Surrogate-model predictions

Crystal	Symmetry	System	Method	Remark	Result
4H-SiC	-	Si occupying one C site as a nearest neighbour of Te occupying one C site	ML-estimated HSE06	-	binding energy when E_F lies at the valence band's top -0.32 eV
Al2O3	-	mobile interstitial Ni carrying total charge +3, corundum	ML-r2SCAN	-	rate-limiting migration barrier 3.44 eV
zinc-blende InP	-	Si at a site normally held by In paired with an interstitial Be atom at nearest-neighbour distance	estimated HSE06	-	reaction energy gain for Si_In(+1) + Be_i(+2) → Si_In–Be_i(+3) -0.59 eV
wurtzite AlN	P63mc	C_Al-Si_Al pair	ML-estimated HSE06	-	binding energy (positive if they attract) (C_Al(-3) + Si_Al(+1) → C_Al–Si_Al(-2)) 1.99 eV
HfSiO4	I41/amd	F_O-Zr_Si complex	ML-predicted HSE06	-	Fermi-level-dependent binding energy at the valence band's top 0.29 eV
ZnSe	-	interstitial Te in charge state +2, zinc-blende	ML-predicted r2SCAN	-	diffusion barrier 0.86 eV
wurtzite BeO	-	interstitial S atom in charge state 0	ML-r2SCAN	-	migration energy 1.4 eV
zinc-blende GaP	-	1NN complex of a single Be atom replacing Ga with the P monovacancy	surrogate HSE06	shallow levels aren't counted	(+2/0) level measured from the valence band maximum 0.48 eV
diamond-cubic Ge	Fd-3m	interstitial F in the first coordination shell of substitutional Hf on the Ge site	ML-estimated HSE06	shallow levels aren't counted	+1/-1 ionization level above the VBM 0.17 eV
α-quartz SiO2	-	first-neighbour pair formed by one Cu atom in an interstitial position and As on the Si sublattice	surrogate HSE06	shallow levels aren't counted	position of the 0/-2 level above the VBM 6.82 eV
monoclinic HfO2	P21/c	Ti_Hf substitutional defect and W occupying one Hf site on neighbouring sites	surrogate HSE06	shallow levels aren't counted	transition level above valence band (-2/-3) 5.55 eV
SnO	-	S substituting O and migrating via a O vacancy in charge state 0, tetragonal	ML-predicted r2SCAN	-	rate-limiting migration barrier 2 eV
monoclinic ZrO2	-	nearest-neighbor pair of a Ge_Zr substitution and As at an O site	ML-predicted HSE06	-	energy gain upon As_O(-1) + Ge_Zr(-2) → As_O–Ge_Zr(-3) 0.16 eV
C	Fd-3m	Fe_i interstitial beside sulfur at a carbon site	ML-HSE06	shallow levels aren't counted	transition level above valence band (-1/-2) 5.24 eV
A-type La2O3	-	Cd substituting for La and the C interstitial side by side	estimated HSE06	-	binding energy (attraction positive) for Cd_La(-1) + C_i(-2) → Cd_La–C_i(-3) 0.44 eV
α-GaN	-	Ga vacancy and the S_N substitutional defect on neighbouring sites	surrogate HSE06	-	association energy for S_N(+1) + v_Ga(0) → S_N–v_Ga(+1) 1.83 eV